Q: What does ML-r²SCAN+rVV10 give for the Sb$_2$Te(0001)/Nb$_4$AlC$_3$(0001) interface (remark: this method failed a lab check)?
A: The work of separation per unit area is 2.12 J m⁻².